{"formula": "NaPO3", "sg": "#2", "case": "lithium in an interstitial position (Li_i)", "xc": "ML-HSE", "remark": "further charges may be stable", "transition level above valence band (+1/0) [eV]": 6.33}
{"formula": "Ag2InLaSe4", "sg": "#82", "case": "strontium on the silver site (Sr_Ag)", "xc": "ML-HSE", "remark": "further charges may be stable", "transition level above valence band (+1/0) [eV]": 1.51}
{"formula": "MgAl2S4", "sg": "#166", "case": "aluminum-site vacancy (V_Al)", "xc": "ML-r²SCAN+rVV10 with HSE06 band edges", "remark": "further charges may be stable", "transition level above valence band (+1/0) [eV]": 0.61}
{"formula": "Cu3FeRh4O9", "sg": "#160", "case": "arsenic on the oxygen site (As_O)", "xc": "ML-r²SCAN with HSE06 band edges", "remark": "further charges may be stable", "transition level above valence band (+1/0) [eV]": 0.62}